Machine-learning estimates for possibly hypothetical materials:

crystal  symmetry  case  method  adsorption energy of COOH by r2SCAN [eV]
Ta3TiNi3Pd24Ru  I4/mmm  (001) surface  ML-DFT (r2SCAN)  -1.1